Rough figures, taken from calculations and perturbed at random

{"compound": "4H-SiC", "space_group": "P6_3mc, No. 186", "system": "Ga_Si-S_C pair", "method": "approximate DFT-HSE06", "E_bind (Fermi energy at mid-gap, positive = bound) [eV]": 1.51}
{"compound": "cubic Y2O3", "system": "O_i defect", "method": "approximate DFT-HSE06", "E(2-/0) - E_VBM [eV]": 2.25}
{"compound": "zinc-blende GaAs", "space_group": "F-43m, No. 216", "system": "S_As-Te_As pair", "method": "approximate DFT-HSE06", "remark": "the host may rearrange around S_As–Te_As(0)", "E_bind (neutral defects, positive = bound) [eV]": -0.08}
{"compound": "wurtzite GaN", "space_group": "P63mc", "system": "C on N's site next to Mg on Ga's site", "method": "approximate DFT-HSE06", "E_CBM - E(2+/4+) [eV]": 2.47}
{"compound": "rhombohedral LaAlO3", "system": "N_O-V_La pair", "method": "approximate DFT-HSE06", "E_bind (N_O (q = 0) + V_La (q = -3) → (N_O–V_La) (q = -3), positive = bound) [eV]": 0.51}
{"compound": "β-Ga2O3", "system": "Li_Ga-Zr_Ga pair", "method": "approximate DFT-HSE06", "E_bind (Li_Ga (q = 0) + Zr_Ga (q = +1) → (Li_Ga–Zr_Ga) (q = +1), positive = bound) [eV]": 0.29}
{"compound": "ZnTe", "space_group": "F-43m", "system": "Cl on Te's site next to a vacancy of Te", "method": "approximate DFT-HSE06", "remark": "the host may rearrange around Cl_Te–v_Te(+1)", "E(+/3+) - E_VBM [eV]": 0.45}
{"compound": "alpha-quartz SiO2", "space_group": "P3_221, No. 154", "system": "F_i-F_i pair", "method": "approximate DFT-HSE06", "remark": "the host may rearrange around F_i–F_i(0)", "E(2-/0) - E_VBM [eV]": 3.05}
{"compound": "ferroelectric orthorhombic HfO2", "system": "Si_Hf-Ta_Hf pair", "method": "approximate DFT-HSE06", "E(-/+) - E_VBM [eV]": 5.07}
{"compound": "hexagonal La2O3", "space_group": "P-3m1", "system": "Zr on La's site next to a vacancy of O", "method": "approximate DFT-HSE06", "remark": "a level of v_O(-1) may be missing", "E_bind (Zr_La (q = -1) + V_O (q = -1) → (Zr_La–V_O) (q = -2), positive = bound) [eV]": 0.74}
{"compound": "diamond-cubic Ge", "space_group": "Fd-3m, No. 227", "system": "diffusion of the Sb_Ge-V_Ge complex, q=-2, unpaired electrons: 1", "method": "approximate DFT-r2SCAN", "remark": "At the lowest form or the saddle a carrier is only weakly bound, and spreads over much of the supercell; The program warned of excitonic_instability at the lowest form or on the highest hop, so an electronic state may not be the lowest", "migration barrier for 3D percolation [eV]": 1.18}
{"compound": "beta-Si3N4", "space_group": "P6_3/m, No. 176", "system": "C_Si defect", "method": "approximate DFT-HSE06", "E_CBM - E(0/+) [eV]": 5.5}
{"compound": "TiO2", "space_group": "I41/amd", "system": "W migration by the interstitial mechanism, anatase, charge +6", "method": "approximate DFT-r2SCAN", "remark": "In r2SCAN a form with the displaced host atom further from the guest, or the host further rearranged, lies up to 0.5 eV below the lowest compact form", "migration barrier for 3D percolation [eV]": 2.91}
{"compound": "HfZrO4", "space_group": "Pc", "system": "F on O's site next to Si on Hf's site, an ordered alloy", "method": "approximate DFT-HSE06", "E_bind (F_O (q = +1) + Si_Hf (q = 0) → (F_O–Si_Hf) (q = +1), positive = bound) [eV]": 1.41}
{"compound": "rock-salt MgO", "system": "F_O-H_i pair", "method": "approximate DFT-HSE06", "E(0/2+) - E_VBM [eV]": 3.25}
{"compound": "bixbyite In2O3", "system": "Al_In-Zr_In pair", "method": "approximate DFT-HSE06", "E_bind (Fermi level at the host's own trapped hole's level, positive = bound) [eV]": -0.3}
{"compound": "BN", "space_group": "F-43m", "system": "F migration by the interstitial mechanism, zinc-blende, charge +1", "method": "approximate DFT-r2SCAN", "remark": "r2SCAN's barrier changed by +0.38 eV from the smaller supercell to the larger, so it may not be converged in the cell's size", "migration barrier for 3D percolation [eV]": 1.48}
{"compound": "zinc-blende CdTe", "system": "Na_Cd-Na_Cd pair", "method": "approximate DFT-HSE06", "remark": "a lower state of Na_Cd–Na_Cd(0) may be missing", "E_bind (neutral defects, positive = bound) [eV]": 1.16}
{"compound": "diamond cubic Si", "system": "Al_Si-Te_Si pair", "method": "approximate DFT-HSE06", "E_bind (Al_Si (q = -1) + Te_Si (q = +2) → (Al_Si–Te_Si) (q = +1), positive = bound) [eV]": 0.99}
{"compound": "cubic diamond (C)", "system": "C_i-C_i pair", "method": "approximate DFT-HSE06", "E_bind (Fermi energy at mid-gap, positive = bound) [eV]": 7.59}
{"compound": "zinc-blende ZnSe", "space_group": "F-43m, No. 216", "system": "diffusion of the Be_Zn-V_Zn complex, q=-2", "method": "approximate DFT-r2SCAN", "migration barrier for 3D percolation [eV]": 1.81}
{"compound": "ZrO2", "space_group": "P21/c", "system": "Cl migration by the interstitial mechanism, monoclinic, charge +1", "method": "approximate DFT-r2SCAN", "remark": "The r2SCAN search in 96 sites also met a path whose top is at only about 1.2 eV", "barrier to migration along the (1 0 0) plane [eV]": 1.34}
{"compound": "zinc-blende SiGe", "system": "B_Ge-B_Ge pair, an ordered alloy", "method": "approximate DFT-HSE06", "E_bind (neutral defects, positive = bound) [eV]": -0.35}
{"compound": "cubic Sc2O3", "space_group": "Ia-3", "system": "vacancy of O next to a vacancy of Sc", "method": "approximate DFT-HSE06", "E_bind (Fermi energy at the conduction band edge, positive = bound) [eV]": 0.05}
{"compound": "α-Al2O3", "space_group": "R-3c", "system": "N on O's site next to Zr on Al's site", "method": "approximate DFT-HSE06", "E_bind (N_O (q = -1) + Zr_Al (q = +1) → (N_O–Zr_Al) (q = 0), positive = bound) [eV]": 1.17}
{"compound": "wurtzite AlN", "space_group": "P63mc", "system": "Li on Al's site next to Zn on Al's site", "method": "approximate DFT-HSE06", "E(-/0) - E_VBM [eV]": 0.65}
{"compound": "zircon-type ZrSiO4", "space_group": "I4_1/amd, No. 141", "system": "tin diffusing interstitially, q=0", "method": "approximate DFT-r2SCAN", "E_mig along [0 0 1] [eV]": 0.61}
{"compound": "sinoite (Si2N2O)", "system": "B_Si-C_N pair", "method": "approximate DFT-HSE06", "remark": "B_Si–C_N can rearrange into a lower defect", "E_bind (neutral defects, positive = bound) [eV]": 0.44}
{"compound": "2H-MoS2", "system": "N_S-Ti_Mo pair", "method": "approximate DFT-HSE06", "E_bind (neutral defects, positive = bound) [eV]": 0.06}
{"compound": "InGaZnO4", "space_group": "P2/m", "system": "Hf on In's site next to a vacancy of Ga, an ordered alloy", "method": "approximate DFT-HSE06", "remark": "the host may rearrange around Hf_In–v_Ga(+1); Hf_In–v_Ga can rearrange into a lower defect; the host may rearrange around v_Ga(0); v_Ga can rearrange into a lower defect", "E_bind (Hf_In (q = +1) + V_Ga (q = 0) → (Hf_In–V_Ga) (q = +1), positive = bound) [eV]": -0.08}
{"compound": "TiN", "space_group": "Fm-3m", "system": "C migration by the interstitial mechanism, rock-salt", "method": "approximate DFT-r2SCAN", "migration barrier for 3D percolation [eV]": 1.84}
{"compound": "zinc-blende InP", "space_group": "F-43m, No. 216", "system": "Be_In-H_i pair", "method": "approximate DFT-HSE06", "E_bind (neutral defects, positive = bound) [eV]": 1.78}